Estimated by a model fitted to DFT

ML-predicted r2SCAN+rVV10 predicts that an Im-3m Na(110)/Pm-3m FeRh(111) stack has a work of separation of 1.6 J/m².

ML-predicted r2SCAN+rVV10 gives a P4₂/mnm MgF₂(110)/Fm-3m MnO(100) stack a work of separation of 0.87 J/m².

ML-predicted r2SCAN+rVV10 predicts that La(001) on LaPO4(001) (monazite structure) (remark: this method failed a lab check: a work of adhesion's change between two substrates) has a work of separation of 1.05 J/m².

ML-predicted r2SCAN+rVV10 predicts that a Fd-3m CoCr₂O₄(111)/Pn-3m Cu₂O(111) stack has a work of separation of 1.37 J/m².

ML-predicted r2SCAN+rVV10 gives a Fm-3m Xe(100)/P4₂/mnm ZnSb₂O₆(100) stack a work of separation of 0.22 J/m².

ML-predicted r2SCAN+rVV10 predicts that Fm-3m Ag(111) on P-31m CdAs2O6(10-11) (remark: this method failed a lab check: work of separation) has a work of separation of 0.84 J/m².

ML-predicted r2SCAN+rVV10 gives Ga(010)/SnO₂(100) (remark: this method failed a lab check: a work of adhesion's change between two substrates) a work of separation of 1.69 J/m².

ML-predicted r2SCAN+rVV10 gives a P-3m1 CaMg₂N₂(0001)/R-3 ZnPdF₆(0001) stack a work of separation of 3.1 J/m².

ML-predicted r2SCAN+rVV10 predicts that a R-3m B(11-20)/Fd-3m Y₂Ti₂O₇(110) stack has a work of separation of 1.81 J/m².

ML-predicted r2SCAN+rVV10 gives an I4/mmm NbPd₃(112)/I4₁/amd BaCu₂O₂(100) stack (remark: this method failed a lab check: work of separation) a work of separation of 2.29 J/m².

ML-predicted r2SCAN+rVV10 gives a Pm-3m VIr₃(100)/I4/mmm La₂BiO₂(101) stack a work of separation of 2.77 J/m².

ML-predicted r2SCAN+rVV10 gives a R-3m NaScO₂(0001)/C2/c Nb₂O₅(100) stack a work of separation of 0.65 J/m².

ML-predicted r2SCAN+rVV10 gives a Fd-3m MgRh₂O₄(110)/Pnma SrZrO₃(001) stack a work of separation of 2.88 J/m².

ML-predicted r2SCAN+rVV10 predicts that CuZn(110)/Li₂O(110) (remark: this method failed a lab check: a work of adhesion's change between two substrates) has a work of separation of 1.06 J/m².

ML-predicted r2SCAN+rVV10 gives a P4₂/mnm CoGa₃(111)/Pnma SnS(100) stack (remark: this method failed a lab check: work of separation) a work of separation of 0.79 J/m².

ML-predicted r2SCAN+rVV10 gives P4/nmm LaCuOS(001) on I4/mcm AgAuF4(100) a work of separation of 0.99 J/m².

ML-predicted r2SCAN+rVV10 gives a P6₃/mcm Hf₅Ge₃(10-10)/I4₁/amd Mg₂NF(001) stack (remark: this method failed a lab check: work of separation) a work of separation of 1.64 J/m².

ML-predicted r2SCAN+rVV10 gives a Fm-3m ZrN(100)/P-3m1 MgCl₂(0001) stack (remark: this method failed a lab check: work of separation) a work of separation of 0.57 J/m².

ML-predicted r2SCAN+rVV10 predicts that a P6₃/mmc Dy(10-10)/P6₃/mmc MoSe₂(0001) stack (remark: this method failed a lab check: work of separation) has a work of separation of 1.39 J/m².

ML-predicted r2SCAN+rVV10 predicts that a Pnma CaTiO₃(010)/P4/nmm LaCuOSe(102) stack has a work of separation of 1.16 J/m².

ML-predicted r2SCAN+rVV10 predicts that a R-3m Y₂C(0001)/Fm-3m BaF₂(111) stack (remark: this method failed a lab check: work of separation) has a work of separation of 0.79 J/m².

ML-predicted r2SCAN+rVV10 gives a Fm-3m ThN(100)/Pbcn CaNb₂O₆(010) stack (remark: this method failed a lab check: work of separation) a work of separation of 2.18 J/m².

ML-predicted r2SCAN+rVV10 gives a P4/mmm FeNi(001)/P4₂/mnm MgTa₂O₆(100) stack (remark: this method failed a lab check: work of separation) a work of separation of 1.75 J/m².

ML-predicted r2SCAN+rVV10 predicts that a P-6m2 WC(10-11)/P6₃/mmc Zr(0001) stack has a work of separation of 4.68 J/m².